Rough figures, taken from calculations and perturbed at random.

For an interstitial F atom complexed with a C substitutional on O (F_i–C_O) in monoclinic hafnium oxide (remark: C_O–F_i(+3) can rearrange into a lower defect; C_O–F_i can rearrange into a lower defect; F_i can rearrange into a lower defect), the binding energy (positive if they attract) (C_O(+4) + F_i(-1) → C_O–F_i(+3)) expected from approximate HSE06 is about 2.80 eV.
Applied to Sn diffusing interstitially in molybdenum disulfide (#194, bulk 2H, q=+2) (remark: r2SCAN's barrier changed by -0.30 eV from the smaller supercell to the larger, so it may not be converged in the cell's size), approximate HSE06 gives the migration barrier (within the (0 0 1) plane) as 1.26 eV.
Going by approximate r2SCAN, the upper bound on the migration barrier (in all three dimensions) for Pd diffusing interstitially in hafnium silicate (#141, zircon-type, q=+2) should be about 2.61 eV.
The approximate r2SCAN+rVV10 with HSE06 band edges functional places the conduction offset (film less substrate) for rhombohedral RhF3(01-12) covered by cubic K2Se(111) at about 0.2 eV.
We report the approximate HSE06 with spin–orbit coupling electron barrier from the first layer into the second for the interface of ZnSe with CdxMg1−xS (x = 0.0625), coherently strained to (001)-oriented GaAs as 0.3 eV.
In the case of Sb-doped Ag at 600 K, the segregation energy at the deepest site from approximate r2SCAN is about -0.37 eV.
For a system consisting of a Na substitutional on Zn complexed with an In substitutional on Zn (Na_Zn–In_Zn) in zincite (zinc oxide), the approximate r2SCAN lowest energy found relative to the nearest pair (charge 0, 4.56 Å apart) is about 0.16 eV.
The predicted work of separation for hexagonal AuSn(10-10) on top of hexagonal SrIn2P2(0001) (remark: this method failed a lab check: work of separation), using approximate r2SCAN+rVV10, is 1.93 J/m².
